{"compound": "PbSn0.25Ti0.75O3/SrHf0.25Sn0.75O3 on KNbO3(001)", "method": "an ML model of a dielectric-dependent hybrid with spin–orbit coupling", "remark": "this method failed a lab check", "valence band discontinuity ΔE_v (positive if higher in PbSn0.25Ti0.75O3) [eV]": 1.56}
{"compound": "SrHfxSn1−xO3 (x = 0.25)/sodium niobate heterojunction, coherently strained to (001)-oriented BaTiO3", "method": "an ML model of a dielectric-dependent hybrid with spin–orbit coupling", "remark": "this method failed a lab check", "valence band discontinuity ΔE_v (positive if higher in SrHf0.25Sn0.75O3) [eV]": -0.68}
{"compound": "La0.5Bi0.5Al0.25Sc0.75O3/NaSbO3 on Ba0.5Ca0.5Hf0.75Ge0.25O3(001)", "method": "an ML model of a dielectric-dependent hybrid with spin–orbit coupling", "remark": "this method failed a lab check", "valence band discontinuity ΔE_v (positive if higher in La0.5Bi0.5Al0.25Sc0.75O3) [eV]": 1.32}
{"compound": "β-(AlxGa1−x)2O3 (x = 0.75)/β-Al1.25In0.25Ga0.5O3 heterojunction, coherently strained to (−201)-oriented β-Ga2O3", "method": "an ML model of a dielectric-dependent hybrid with spin–orbit coupling", "remark": "this method failed a lab check", "valence band discontinuity ΔE_v (positive if higher in β-Al1.5Ga0.5O3) [eV]": -0.25}
{"compound": "β-AlInxGa1−xO3 (x = 0.25)/β-Ga2O3 heterojunction, coherently strained to (010)-oriented β-Al1.5In0.5O3", "method": "an ML model of a dielectric-dependent hybrid with spin–orbit coupling", "remark": "this method failed a lab check", "valence band discontinuity ΔE_v (positive if higher in β-AlIn0.25Ga0.75O3) [eV]": -0.08}
{"compound": "β-(AlxGa1−x)2O3 (x = 0.625)/β-(AlxGa1−x)2O3 (x = 0.375) heterojunction, coherently strained to (−201)-oriented β-Ga2O3", "method": "an ML model of a dielectric-dependent hybrid with spin–orbit coupling", "remark": "this method failed a lab check", "valence band discontinuity ΔE_v (positive if higher in β-Al1.25Ga0.75O3) [eV]": -0.16}
{"compound": "KTaO3/Y0.5Bi0.5ScO3 on K0.5Ag0.5TaO3(001)", "method": "an ML model of a dielectric-dependent hybrid with spin–orbit coupling", "remark": "this method failed a lab check", "valence band discontinuity ΔE_v (positive if higher in KTaO3) [eV]": -1.01}
{"compound": "lanthanum lutetium oxide/BaxPb1−xHfO3 (x = 0.5) heterojunction, coherently strained to (001)-oriented PrScO3", "method": "an ML model of a dielectric-dependent hybrid with spin–orbit coupling", "remark": "this method failed a lab check", "valence band discontinuity ΔE_v (positive if higher in LaLuO3) [eV]": 0.05}
{"compound": "strontium stannate/NaTaxSb1−xO3 (x = 0.25) heterojunction, coherently strained to (001)-oriented LSAT", "method": "an ML model of a dielectric-dependent hybrid with spin–orbit coupling", "remark": "this method failed a lab check", "valence band discontinuity ΔE_v (positive if higher in SrSnO3) [eV]": 0.18}
{"compound": "PbTiO3/K0.5Na0.5SbO3 on GdGaO3(001)", "method": "an ML model of a dielectric-dependent hybrid with spin–orbit coupling", "remark": "this method failed a lab check", "valence band discontinuity ΔE_v (positive if higher in PbTiO3) [eV]": 1.94}
{"compound": "PbSnO3/NaNbO3 on PrScO3(001)", "method": "an ML model of a dielectric-dependent hybrid with spin–orbit coupling", "remark": "this method failed a lab check", "valence band discontinuity ΔE_v (positive if higher in PbSnO3) [eV]": 0.38}
{"compound": "Ba0.5Sr0.5Hf0.75Ti0.25O3/SrxPb1−xHfO3 (x = 0.5) heterojunction, coherently strained to (001)-oriented LaScO3", "method": "an ML model of a dielectric-dependent hybrid with spin–orbit coupling", "remark": "this method failed a lab check", "valence band discontinuity ΔE_v (positive if higher in Ba0.5Sr0.5Hf0.75Ti0.25O3) [eV]": -1.03}
{"compound": "Y0.5Bi0.5InO3/PbTiO3 on GdScO3(001)", "method": "an ML model of a dielectric-dependent hybrid with spin–orbit coupling", "remark": "this method failed a lab check", "valence band discontinuity ΔE_v (positive if higher in Y0.5Bi0.5InO3) [eV]": -0.21}
{"compound": "BaHfxTi1−xO3 (x = 0.75)/PbZrxHf1−xO3 (x = 0.5) heterojunction, coherently strained to (001)-oriented LaLuO3", "method": "an ML model of a dielectric-dependent hybrid with spin–orbit coupling", "remark": "this method failed a lab check", "valence band discontinuity ΔE_v (positive if higher in BaHf0.75Ti0.25O3) [eV]": -0.76}
{"compound": "sodium tantalate/BaxSr1−xTiO3 (x = 0.5) heterojunction, coherently strained to (001)-oriented BiSc0.5In0.5O3", "method": "an ML model of a dielectric-dependent hybrid with spin–orbit coupling", "remark": "this method failed a lab check", "valence band discontinuity ΔE_v (positive if higher in NaTaO3) [eV]": -0.33}
{"compound": "LaAlxSc1−xO3 (x = 0.75)/PbSnxTi1−xO3 (x = 0.25) heterojunction, coherently strained to (001)-oriented KTaO3", "method": "an ML model of a dielectric-dependent hybrid with spin–orbit coupling", "remark": "this method failed a lab check", "valence band discontinuity ΔE_v (positive if higher in LaAl0.75Sc0.25O3) [eV]": -0.95}
{"compound": "β-Al0.5In0.25Ga1.25O3/β-(AlxGa1−x)2O3 (x = 0.375) heterojunction, coherently strained to (010)-oriented β-In0.25Ga1.75O3", "method": "an ML model of a dielectric-dependent hybrid with spin–orbit coupling", "remark": "this method failed a lab check", "valence band discontinuity ΔE_v (positive if higher in β-Al0.5In0.25Ga1.25O3) [eV]": 0.06}
{"compound": "SrZr0.25Ge0.75O3/CaGeO3 on KTaO3(001)", "method": "an ML model of a dielectric-dependent hybrid with spin–orbit coupling", "remark": "this method failed a lab check", "valence band discontinuity ΔE_v (positive if higher in SrZr0.25Ge0.75O3) [eV]": 0.13}
{"compound": "potassium niobate/lead hafnate heterojunction, coherently strained to (001)-oriented LaScO3", "method": "an ML model of a dielectric-dependent hybrid with spin–orbit coupling", "remark": "this method failed a lab check", "valence band discontinuity ΔE_v (positive if higher in KNbO3) [eV]": -0.60}
{"compound": "LaAlxIn1−xO3 (x = 0.25)/CaZrxGe1−xO3 (x = 0.5) heterojunction, coherently strained to (001)-oriented BaSn0.5Ge0.5O3", "method": "an ML model of a dielectric-dependent hybrid with spin–orbit coupling", "remark": "this method failed a lab check", "valence band discontinuity ΔE_v (positive if higher in LaAl0.25In0.75O3) [eV]": 0.60}
{"compound": "potassium tantalate/silver niobate heterojunction, coherently strained to (001)-oriented LaGaO3", "method": "an ML model of a dielectric-dependent hybrid with spin–orbit coupling", "remark": "this method failed a lab check", "valence band discontinuity ΔE_v (positive if higher in KTaO3) [eV]": -1.13}
{"compound": "SrSnxGe1−xO3 (x = 0.75)/sodium antimonate heterojunction, coherently strained to (001)-oriented La0.5Y0.5Sc0.75Lu0.25O3", "method": "an ML model of a dielectric-dependent hybrid with spin–orbit coupling", "remark": "this method failed a lab check", "valence band discontinuity ΔE_v (positive if higher in SrSn0.75Ge0.25O3) [eV]": 0.14}
{"compound": "potassium niobate/Ba0.5Sr0.5Hf0.25Ti0.75O3 heterojunction, coherently strained to (001)-oriented AgNbO3", "method": "an ML model of a dielectric-dependent hybrid with spin–orbit coupling", "remark": "this method failed a lab check", "valence band discontinuity ΔE_v (positive if higher in KNbO3) [eV]": -0.08}
{"compound": "β-AlxIn1−xGaO3 (x = 0.5)/β-AlInxGa1−xO3 (x = 0.5) heterojunction, coherently strained to (001)-oriented β-Al0.5Ga1.5O3", "method": "an ML model of a dielectric-dependent hybrid with spin–orbit coupling", "remark": "this method failed a lab check", "valence band discontinuity ΔE_v (positive if higher in β-Al0.5In0.5GaO3) [eV]": 0.20}